Machine-learning estimates, not calculations

When a Ni_Zn substitution paired with interstitial F in zinc-blende ZnTe is calculated with ML-estimated HSE06 (remark: shallow levels aren't counted), the -2/-3 thermodynamic level (from VBM) is 2.16 eV.